Estimated by a model fitted to DFT

## I41/amd ScPO4(100) on Pnma SrZnO2(001)
ML-estimated r²SCAN+rVV10 results
work of separation: 1.97 J m-2

## P3121 GeO2(10-11) on Fm-3m RbBr(110)
ML-estimated r²SCAN+rVV10 results
work of separation: 0.65 J m-2

## NdMg₂ (100) [Fd3̄m] on a RuO₂ (110) [P4₂/mnm] substrate
ML-estimated r²SCAN+rVV10 results
work of separation: 4.8 J m-2

## Ba₂BiSbO₆ (112̄0) [R3̄] on a LaOCl (001) [P4/nmm] substrate
ML-estimated r²SCAN+rVV10 results
work of separation: 0.38 J m-2